## film of PdCu on 4H-SiC(0001)
ML-r²SCAN with HSE06 band edges results
remark: this method failed a lab check
electron barrier: 1.6 eV

## film of TiPt$_{3}$ on H-terminated diamond(001)
ML-r²SCAN with HSE06 band edges results
remark: this method failed a lab check
electron barrier: 4.9 eV

## film of RuSb on BeTe(001)
ML-r²SCAN with HSE06 band edges results
remark: this method failed a lab check
electron barrier: 2.1 eV

## film of W$_{5}$Si$_{3}$ on Cd$_{2}$SeTe(001)
ML-r²SCAN with HSE06 band edges results
remark: this method failed a lab check
electron barrier: 0.1 eV

## film of HfRu on In$_{2}$AsP(110)
ML-r²SCAN with HSE06 band edges results
remark: this method failed a lab check
electron barrier: -0.1 eV

## GdB6 on Si(111), with segregated N
ML-r²SCAN with HSE06 band edges results
remark: this method failed a lab check; 4f levels left out
electron barrier: 0.5 eV

## film of Sc$_{3}$RuC$_{4}$ on AlAs(001)
ML-r²SCAN with HSE06 band edges results
remark: this method failed a lab check
electron barrier: 0.5 eV

## film of YCu$_{5}$ on GaN(000-1)
ML-r²SCAN with HSE06 band edges results
remark: this method failed a lab check
electron barrier: 0.6 eV

## AuIn2 on AlGaN2(10-10)
ML-r²SCAN with HSE06 band edges results
remark: this method failed a lab check
electron barrier: 2.0 eV

## film of YB$_{12}$ on Ga$_{2}$AsSb(001)
ML-r²SCAN with HSE06 band edges results
remark: this method failed a lab check
electron barrier: 0.1 eV

## LaZn on AlP(001)
ML-r²SCAN with HSE06 band edges results
remark: this method failed a lab check
electron barrier: 0.2 eV

## film of Ni$_{2}$B on Ge(001)
ML-r²SCAN with HSE06 band edges results
remark: this method failed a lab check
electron barrier: 0.6 eV

## film of PdSb on ZnO(10-10)
ML-r²SCAN with HSE06 band edges results
remark: this method failed a lab check
electron barrier: 0.2 eV

## film of Pd$_{2}$Ga on AlGaSb$_{2}$(110)
ML-r²SCAN with HSE06 band edges results
remark: this method failed a lab check
electron barrier: 0.4 eV

## film of Hf$_{2}$Au on Ge(111)
ML-r²SCAN with HSE06 band edges results
remark: this method failed a lab check
electron barrier: 0.5 eV

## film of MoIr$_{3}$ on SiGe(110)
ML-r²SCAN with HSE06 band edges results
remark: this method failed a lab check
electron barrier: 0.7 eV

## film of Nb$_{5}$Si$_{3}$ on Ge(111)
ML-r²SCAN with HSE06 band edges results
remark: this method failed a lab check
electron barrier: 0.6 eV

## film of Er$_{3}$Si$_{5}$ on c-BN(110)
ML-r²SCAN with HSE06 band edges results
remark: this method failed a lab check; 4f levels left out
electron barrier: 2.6 eV

## film of LaH$_{2}$ on InGaAs$_{2}$(001)
ML-r²SCAN with HSE06 band edges results
remark: this method failed a lab check
electron barrier: -0.4 eV

## film of ScNiSi on 3C-SiC(001)
ML-r²SCAN with HSE06 band edges results
remark: this method failed a lab check
electron barrier: 0.4 eV

## film of HfSi on α-Ga$_{2}$O$_{3}$(0001)
ML-r²SCAN with HSE06 band edges results
remark: this method failed a lab check
electron barrier: 0.1 eV

## film of Au$_{5}$Sn on InGaP$_{2}$(001)
ML-r²SCAN with HSE06 band edges results
remark: this method failed a lab check
electron barrier: 1.0 eV

## ScSe on F-terminated diamond(111)
ML-r²SCAN with HSE06 band edges results
remark: this method failed a lab check
electron barrier: 0.6 eV

## Ni3Sb on AlN(10-10)
ML-r²SCAN with HSE06 band edges results
remark: this method failed a lab check
electron barrier: 3.0 eV

## film of NiP on ZnO(0001)
ML-r²SCAN with HSE06 band edges results
remark: this method failed a lab check
electron barrier: -0.1 eV

## PtAl2 on ZnO(10-10)
ML-r²SCAN with HSE06 band edges results
remark: this method failed a lab check
electron barrier: -0.2 eV

## film of V$_{3}$Ir on Ge(110)
ML-r²SCAN with HSE06 band edges results
remark: this method failed a lab check
electron barrier: 0.6 eV

## film of YIn$_{3}$ on CdS(0001)
ML-r²SCAN with HSE06 band edges results
remark: this method failed a lab check
electron barrier: -0.3 eV

## film of Ni$_{2}$In on InGaP$_{2}$(001)
ML-r²SCAN with HSE06 band edges results
remark: this method failed a lab check
electron barrier: 0.9 eV

## film of Nb$_{3}$Ir on AlGaN$_{2}$(0001)
ML-r²SCAN with HSE06 band edges results
remark: this method failed a lab check
electron barrier: 1.2 eV

## film of Ti$_{2}$Cu$_{3}$ on GaN(10-10)
ML-r²SCAN with HSE06 band edges results
remark: this method failed a lab check
electron barrier: 0.6 eV

## Mo2N on Si(111)
ML-r²SCAN with HSE06 band edges results
remark: this method failed a lab check
electron barrier: 0.5 eV